Provenance: each value below was estimated by a machine-learned model emulating the named method, and none was calculated or measured. Some random noise has been added.

We report the ML-r2SCAN+rVV10 relaxed work of separation for the Ba(110)/Ta2Si(112) (CuAl2 structure) junction incorporating 3.4e14 O atoms per square centimetre (remark: this method has passed no lab check, and failed one on pairs that react) as 2.0 J/m2.
Next is the Sn(100)-on-rock salt-type SrO(110) interface carrying 3.6 atoms of B per square nanometre (remark: not checked against measurements), where ML-r2SCAN puts the relaxed separation work (lower of the values for leaving the impurity on the film or on the substrate) at 0.91 J/m2.
With ML-r2SCAN, the relaxed interfacial work of separation for Pb(111) on Zr-ended 211 MAX-type Zr2SnC(0001) with Zr impurities at 5.8e14 cm⁻² between them (remark: not checked against measurements) is 2.3 J/m².
For the Ca(111)-on-B-ended W2B(001) (CuAl2 structure) interface carrying H at 6.5 atoms per nm² (remark: not checked against measurements), we find the ML-r2SCAN relaxed interfacial work of separation to be about 1.61 J/m².
